Estimated by a model fitted to DFT

According to ML-HSE06, Ba on the Hf site beside B on the Hf site in monoclinic HfO2 [P21/c] has a neutral binding energy of 2.32 eV.

At the ML-estimated HSE06 level, the 1NN complex of B at a site normally held by Ga with Hf substituting for Ga in beta-Ga2O3 shows a binding energy for all-neutral constituents of 0.19 eV.